Surrogate-model predictions for possibly hypothetical materials

formula; symmetry; method; CIELAB lightness L*
Ba2SrGa9; R-3m, rhombohedral; ML-r2SCAN; 83.6
PdIrS4; C2/m; ML-r2SCAN+rVV10; 74.6
YPt2Si2; P4/nmm, tetragonal; ML-r2SCAN; 71.2
YTa2Pd3; Pbca, orthorhombic; ML-r2SCAN; 79.0
K2W3As3; P-6m2, hexagonal; ML-r2SCAN+rVV10; 68.9
Zn2Sn5Ir2Cl; P21, monoclinic; ML-r2SCAN; 75.7
La3Pt2PdIn3; P-3m1; ML-r2SCAN; 77.5
Zr2GaFe2Si3B4; Amm2; ML-r2SCAN; 76.2
LaMg3In; Cmcm, orthorhombic; ML-r2SCAN; 82.9
In8PtBe2; C2/m, monoclinic; ML-r2SCAN; 90.5
Y3Fe2Co; P4/mmm, tetragonal; ML-r2SCAN; 75.2
SrNd3Te4; R-3m, rhombohedral; ML-r2SCAN; 42.6
Pr2CuGe2; P4/mbm; ML-r2SCAN; 74.8
Ba2Zn3Ga4As; P-4m2; ML-r2SCAN; 79.0
Sc6NiIn2; P-62m; ML-r2SCAN; 72.8
BaPd2B2; I4/mmm, tetragonal; ML-r2SCAN; 70.0
PtIrSi2; Immm; ML-r2SCAN; 70.6
V3MoS6; P6322; ML-r2SCAN; 70.5
CrMo; P4/nmm, tetragonal; ML-r2SCAN; 81.9
NdMgNi4; Cmcm; ML-r2SCAN; 81.2
Sr2Pd4Zn3In; P-4m2; ML-r2SCAN; 85.7
Al2NbRh3; P4/mmm, tetragonal; ML-r2SCAN; 78.9
Y12Zr2Zn16Ni7; P-4m2, tetragonal; ML-r2SCAN; 79.4
Sc4Sn2TeS; P2/m, monoclinic; ML-r2SCAN; 72.7
BrIn4Ti2; Cmmm, orthorhombic; ML-r2SCAN; 79.5
Ce6VPO12; R-3, rhombohedral; ML-r2SCAN; 46.3
CeNi5Ga2; Immm, orthorhombic; ML-r2SCAN; 82.7
Hf2CuZn16; P6322, hexagonal; ML-r2SCAN; 79.7
Mn4InAlC2; P-6m2, hexagonal; ML-r2SCAN; 77.3
Nd4Ti2Se; R-3m, rhombohedral; ML-r2SCAN+rVV10; 79.3
Sr2Sc4Te7Se3; I4mm; ML-r2SCAN+rVV10; 64.5
Ta2Al4Zn3Ga27; P3m1, trigonal; ML-r2SCAN; 89.1